Machine-learning estimates, not calculations

## 3C-SiC in F-43m, Li_i interstitial beside a Li_i interstitial
estimated HSE06 results
binding energy (Fermi level at the conduction band's bottom): -0.29 eV